compound  symmetry  system  method  remark  result
Ag2 Ba1 F4  I4_1/a  -  ML-HSE06 hybrid DFT  -  estimated band gap 3.40 eV
film of palladium antimonide on a-ZrO2  -  -  ML-r2SCAN meta-GGA  a learned potential made the glass; this method failed a lab check  effective work function 4.69 eV
amorphous Al78La11Si7Y4 oxide  -  -  an ML model of a learned potential  -  density 3.48 g/cm³
Ca3 Co1 O6 Zn1  R-3c  -  ML-HSE06 hybrid DFT  -  hole mass 2.61 m_e
Ir1 Os1 Pt1 Zr1  P2/m  (102) surface  ML-RPBE  -  adsorption energy of H by RPBE -0.76 eV
CuSe2Cl (2L)  -  -  ML-r²SCAN+rVV10  this method failed a lab check  work of separation 0.284 J/m²
As2 Cu1 O7 Sr1  P2_1/c  -  ML-r²SCAN+U  -  estimated band gap 2.62 eV
amorphous Fe71B15C8Nb6  -  -  ML-r2SCAN meta-GGA  a learned potential made the glass; the modulus is about 15% above a fully relaxed glass's  Young's modulus 174 GPa
Np1 Se8 Sn4 U1  Pbam  (041) surface  ML-r²SCAN+rVV10  -  surface energy 0.42 J/m²
NiHf2S4  Cm  -  ML-GW (G0W0 from HSE06)  -  estimated band gap 0.80 eV
monolayer PtSe2 on TiSe2  -  -  ML-r²SCAN+rVV10 with HSE06 band edges  this method failed a lab check  electron barrier 1.24 eV
Ag2InGaS4  I-4  Zn on Ga's site  ML-r²SCAN with HSE06 band edges  further charges may be stable  transition level above valence band (0/-1) 0.18 eV
β-(Al0.75In0.25)2O3/β-AlIn0.25Ga0.75O3 interface, strained to β-Ga2O3 (010)  -  -  an ML model of a dielectric-dependent hybrid + SOC  this method failed a lab check  electron barrier from the first layer into the second -0.19 eV
silicon(100)–rhodium germanide interface, with interfacial S  -  -  ML-r2SCAN meta-GGA  -  interface energy 0.48 J/m²
non-crystalline Co0.54Fe0.22B0.16Ta0.08  -  -  ML-r2SCAN meta-GGA  a learned potential made the glass  formation energy 0.01 eV/atom
AlAsSb (Sb content 37.5%)/gallium phosphide interface, strained to In0.6875Al0.3125As (001)  -  -  ML-HSE06 + SOC  this method failed a lab check  electron barrier from the first layer into the second -0.51 eV
Ga1 Ni1 O6 Sn1 Y1  I4_1/a  -  ML-r²SCAN+rVV10  -  shear modulus 77 GPa
F1 H4 N1 O4 S1 Sn1  P2_1/c  Mg(N) center  ML-r²SCAN+rVV10 with HSE06 band edges  further charges may be stable  transition level above valence band (0/-1) 2.61 eV
monolayer GaS on IrTe2  -  -  ML-r²SCAN+rVV10  -  unrelaxed work of separation 0.24 J/m²
In0.3125Al0.4375Ga0.25As0.625Sb0.375/In0.3125Ga0.6875As0.4375Sb0.5625 interface, strained to GaSb (001)  -  -  ML-HSE06 + SOC  this method failed a lab check  hole barrier from the first layer into the second -0.24 eV
Ta2Te3 (2L)  -  -  ML-r²SCAN+rVV10  this method failed a lab check  work of separation 0.352 J/m²
Al2 Cr1 Ga1  F-43m  -  ML-r²SCAN, quasi-harmonic to first order  -  mean linear thermal expansion at 300 K by r2SCAN 18.2 10⁻⁶/K
C4H6PF4LiO2  P2_12_12_1  -  ML-r²SCAN+rVV10  -  mean electron effective mass 6.6 electron masses
B2 Ir5 Mg1 Y2  P4/mbm  -  ML-r2SCAN meta-GGA  -  estimated band gap 0.00 eV